Neural-network predictions (not first-principles results).

junction between Ge0.53125Si0.46875 and Ge0.5625Si0.4375 on a (001) Si0.25Ge0.75 substrate / ML-HSE06 + SOC / predicted second layer's gap: 0.85 eV
monoclinic Na2FeBr2F2 (space group C2/m, monoclinic) / ML-r2SCAN+U shifted to the HSE06 gap / direct absorption at 589 nm: 0.0 per μm
orthorhombic GaAlCr2O6 (space group Pnnm, orthorhombic), H in an interstitial position, defect formation energy minimized over growth conditions / ML-r2SCAN with HSE06 band edges (remark: further charges may be stable) / formation energy with Fermi level at valence band top (charge +1): -0.92 eV
Nb11In5Te3S16 (space group P2/m) / ML-r2SCAN+D4 / Young's modulus: 75 GPa